## sodium(110)/strontium fluoride (110)
ML-r²SCAN+rVV10 results
equilibrium interface separation deq: 2.4 Å

## lead(111)/lithium fluoride (001)
ML-r²SCAN+rVV10 results
equilibrium interface separation deq: 3.4 Å

## K(110) on CdF2(111) (fluorite structure)
ML-r²SCAN+rVV10 results
equilibrium interface separation deq: 1.7 Å

## titanium aluminide (101)/zirconium nitride (001)
ML-r²SCAN+rVV10 results
equilibrium interface separation deq: 2.3 Å